Rough figures, taken from calculations and perturbed at random

We ran approximate HSE06 on the first-neighbour pair formed by one F atom in place of a host O atom and a single O vacancy in alpha-Al2O3 (space group R-3c) and found that its ε(+1/0) above the valence band maximum is 6.6 eV.